Approximate values from a learned model for possibly hypothetical materials (not calculations):

Formula & Symmetry & Theory & Estimated band gap E$_{g}$ [eV] \\
\hline
gallium borate (GaBO$_{3}$) & No. 63 & ML-G0W0 with spin-orbit coupling & 6.5 \\
Ba6NbAl2CoNi6 & C2/m & ML-HSE06 & 0.0 \\
MgAl5N3O4 & Pmn21 & ML-HSE06 & 5.0 \\
Fe$_{2}$W$_{2}$O$_{7}$ & No. 227 & ML-HSE06 & 0.6 \\
NaN$_{3}$H & No. 1 & ML-DD-r2SCANH & 7.0 \\
Y2Ag3ScTe6 & C2/m & ML-HSE06 & 1.2 \\
Ba$_{5}$GeSi$_{2}$ & No. 140 & ML-HSE06 & 0.0 \\
CaAg2Cd9 & I41/amd & ML-HSE06 & 0.0 \\
Pb$_{4}$MnTiNb$_{2}$O$_{12}$ & No. 6 & ML-G0W0 with spin-orbit coupling & 2.4 \\
BaHfSe2S & P4/mmm & ML-DD-RSH-CAM with spin-orbit coupling & 1.2 \\
CaAlF$_{6}$ & No. 225 & ML-HSE06 & 0.0 \\
La$_{6}$ScSbAs$_{2}$O$_{2}$ & No. 131 & ML-HSE06 & 0.0 \\